At the ML-r2SCAN with spin–orbit coupling level, LiGa4Te4S (space group P-1, #2) shows a valence spin splitting of 0.0 meV.
At the ML-r2SCAN with spin–orbit coupling level, Si18H6F10 (space group P-1, #2) shows a valence spin splitting of 0.0 meV.
According to ML-r2SCAN with spin–orbit coupling, NaLiSn2Br6 (space group R3) has a valence spin splitting of 22.3 meV.
According to ML-r2SCAN with spin–orbit coupling, CsPuBr4 (space group P2/c, #13) has a valence spin splitting of 0.0 meV.
According to ML-r2SCAN with spin–orbit coupling, CsNa2TaSe4 (space group Ama2, #40) has a valence spin splitting of 0.2 meV.
At the ML-r2SCAN with spin–orbit coupling level, Ba2GeS3 (space group C2/c, #15) shows a valence spin splitting of 0.0 meV.
According to ML-r2SCAN with spin–orbit coupling, S13H8Cl4O2 (space group P-1, #2) has a valence spin splitting of 0.0 meV.
At the ML-r2SCAN with spin–orbit coupling level, C15H8I2OS (space group P21) shows a valence spin splitting of 5.3 meV.
At the ML-r2SCAN with spin–orbit coupling level, CaTiCdS4 (space group Cmc2_1, #36) shows a valence spin splitting of 0.1 meV.
According to ML-r2SCAN with spin–orbit coupling, RbSeCN (space group P2_1/c, #14) has a valence spin splitting of 0.0 meV.
According to ML-r2SCAN with spin–orbit coupling, FePuS3 (space group C2/m, #12) has a valence spin splitting of 0.0 meV.
At the ML-r2SCAN with spin–orbit coupling level, AgBi2Se3F (space group P2_1/m, #11) shows a valence spin splitting of 0.0 meV.